Predictions of a model fitted to DFT for possibly hypothetical materials (not calculations).

monoclinic ordered In0.25Al0.75N in No. 8, silicon at the aluminum position (SiAl) | ML-HSE (remark: further charges may be stable) | (+/0) defect level above the top of the valence band: 3.46 eV
beta-silver aluminium oxide, interstitial hydrogen atom (H_i) | ML-r2SCAN with HSE06 band edges (remark: further charges may be stable) | (+/0) defect level above the top of the valence band: 2.35 eV
BiAlO3 in R3c, F on O's site | ML-HSE (remark: further charges may be stable) | (+/0) defect level above the top of the valence band: 4.09 eV
cubic HfOSe in No. 198, vacancy on the oxygen sublattice (VO) | ML-DD-RSH-CAM (remark: further charges may be stable) | (+/0) defect level above the top of the valence band: 1.98 eV
tetragonal AISe in No. 122, selenium interstitial (Se_i) | ML-r2SCAN with HSE06 band edges (remark: further charges may be stable) | (+/0) defect level above the top of the valence band: 0.21 eV
triclinic magnesium diarsenate in No. 2, oxygen interstitial (O_i) | ML-HSE (remark: further charges may be stable) | (+/0) defect level above the top of the valence band: 1.50 eV
tetragonal K2Na4Be2O5 in No. 136, nitrogen at the oxygen position (NO) | ML-r2SCAN with HSE06 band edges (remark: further charges may be stable) | (+/0) defect level above the top of the valence band: 0.27 eV
IrP2 in P21/c, O on P's site | ML-HSE (remark: further charges may be stable) | (+/0) defect level above the top of the valence band: 0.73 eV
rhombohedral tetraaluminium tricarbide in No. 166, platinum at the carbon position (PtC) | ML-DD-RSH-CAM (remark: further charges may be stable) | (+/0) defect level above the top of the valence band: 1.65 eV
Ca2(Se2O5)(SeO3) in P-1, F on O's site | ML-DD-RSH-CAM (remark: further charges may be stable) | (+/0) defect level above the top of the valence band: 3.64 eV
AgZn2AlS4 in I-42m, N on S's site | ML-DD-RSH-CAM (remark: further charges may be stable) | (+/0) defect level above the top of the valence band: 0.70 eV
monoclinic scandium orthovanadate in No. 14, vacancy on the oxygen sublattice (v_O) | ML-r2SCAN with HSE06 band edges (remark: further charges may be stable) | (+/0) defect level above the top of the valence band: 3.97 eV
triclinic Rh(SH)S in No. 2, sulfur interstitial (S_i) | ML-r2SCAN+rVV10 with HSE06 band edges (remark: further charges may be stable) | (+/0) defect level above the top of the valence band: 0.70 eV
cubic ordered Ba0.25Sr0.75F2 in No. 221, erbium at the strontium position (ErSr) | ML-HSE (remark: further charges may be stable; 4f levels left out) | (+/0) defect level above the top of the valence band: 8.14 eV
monoclinic SiO3 in No. 11, fluorine at the oxygen position (FO) | ML-HSE (remark: further charges may be stable) | (+/0) defect level above the top of the valence band: 2.35 eV
triclinic Sr4FeSnN5 in No. 1, nitrogen interstitial (N_i) | ML-r²SCAN (remark: further charges may be stable) | (+/0) defect level above the top of the valence band: 0.79 eV
monoclinic Mg4NiO5 in No. 12, manganese at the nickel position (MnNi) | ML-DD-RSH-CAM (remark: further charges may be stable) | (+/0) defect level above the top of the valence band: 3.35 eV
InN in P63mc, Zr on In's site | ML-HSE (remark: further charges may be stable) | (+/0) defect level above the top of the valence band: 0.63 eV
cubic LiGaGe in No. 216, antisite germanium on the gallium sublattice (GeGa) | ML-HSE (remark: further charges may be stable) | (+/0) defect level above the top of the valence band: 0.42 eV
trigonal carborundum in No. 156, interstitial hydrogen atom (H_i) | ML-HSE (remark: further charges may be stable) | (+/0) defect level above the top of the valence band: 2.10 eV
Ba2YInTe5 in Cmc21, Sn on In's site | ML-HSE (remark: further charges may be stable) | (+/0) defect level above the top of the valence band: 0.81 eV
C in Fd-3m, Ag on C's site | ML-HSE (remark: further charges may be stable) | (+/0) defect level above the top of the valence band: 1.08 eV
trigonal Ra5Ta4O15 in No. 164, tungsten at the tantalum position (WTa) | ML-r2SCAN with HSE06 band edges (remark: further charges may be stable) | (+/0) defect level above the top of the valence band: 3.79 eV
monoclinic Mg3Te2Se in No. 9, fluorine at the selenium position (FSe) | ML-HSE (remark: further charges may be stable) | (+/0) defect level above the top of the valence band: 2.42 eV
orthorhombic Nb2VO6 in No. 60, molybdenum at the vanadium position (Mo_V) | ML-r2SCAN with HSE06 band edges (remark: further charges may be stable) | (+/0) defect level above the top of the valence band: 1.37 eV
rhombohedral Sc3InS6 in No. 146, chromium at the indium position (CrIn) | ML-HSE (remark: further charges may be stable) | (+/0) defect level above the top of the valence band: 0.01 eV
rhombohedral CuZnScS3 in No. 160, vacancy on the sulfur sublattice (VS) | ML-r2SCAN+rVV10 with HSE06 band edges (remark: further charges may be stable) | (+/0) defect level above the top of the valence band: 0.82 eV
BaS in Fm-3m, P on S's site | ML-HSE (remark: further charges may be stable) | (+/0) defect level above the top of the valence band: 0.78 eV
hexagonal Ca2CuZn2P3 in No. 194, aluminum at the zinc position (AlZn) | ML-HSE (remark: further charges may be stable) | (+/0) defect level above the top of the valence band: 0.84 eV
orthorhombic AuAsS in No. 29, carbon at the sulfur position (CS) | ML-r2SCAN+rVV10 with HSE06 band edges (remark: further charges may be stable) | (+/0) defect level above the top of the valence band: 0.13 eV
monoclinic ScVO2(SeO3)2 in No. 14, nickel at the vanadium position (Ni_V) | ML-DD-RSH-CAM (remark: further charges may be stable) | (+/0) defect level above the top of the valence band: 1.49 eV
monoclinic LuSb3O6 in No. 7, magnesium at the lutetium position (MgLu) | ML-DD-RSH-CAM (remark: further charges may be stable) | (+/0) defect level above the top of the valence band: 0.54 eV